Approximate values: calculated results with some random noise added.

Using approximate r2SCAN+rVV10 with HSE06 band edges, we find that the conduction offset (film less substrate) for C2/m BaBiO3(111) on F-43m SiC(110) is -0.80 eV.
With exchange and correlation described by approximate r2SCAN+rVV10 with HSE06 band edges, the conduction offset (film less substrate) for a Li₃TaO₄(001)/SrF₂(110) stack is 0.05 eV.
Evaluating the conduction offset (film less substrate) for a TeO₂(100)/La₂SiO₅(10-1) stack with approximate r2SCAN+rVV10 with HSE06 band edges gives -1.4 eV.
The approximate r2SCAN+rVV10 with HSE06 band edges conduction offset (film less substrate) for Pmc21 ScAlN2(100) [wurtzite (11-20)] on R-3m NiCl2(0001) is 2.3 eV.
Density functional theory with approximate r2SCAN+rVV10 with HSE06 band edges puts the conduction offset (film less substrate) for Pnma Sr3GeO(100) on P21/c As2S3(010) at -0.69 eV.
Approximate r2SCAN+rVV10 with HSE06 band edges puts the conduction offset (film less substrate) for a ZnSnSb₂(110)/FeSe₂(001) stack at -0.38 eV.
